# Machine-learning estimates (not calculations)

ML-DFT-r2SCAN predicts that Ba3Bi(FeO3)3 (R-3) has a Debye temperature of the mean phonon frequency of 529 K. ML-DFT-r2SCAN predicts that LaHoSi2Rh2 (P4/nmm) has a lowest plasma frequency of 2.74 eV. ML-r²SCAN+U gives CoCr2VO6 (R3) a mean phonon frequency of 401 cm-1. ML-DFT-r2SCAN gives Cu5Ga2Sn2 (P-1) a cohesive energy with spin-orbit coupling of 3.40 eV/atom.